According to ML-DFT-r2SCAN, KGe2(AsO4)3 [R-3c] has a bulk over shear modulus of 2.1.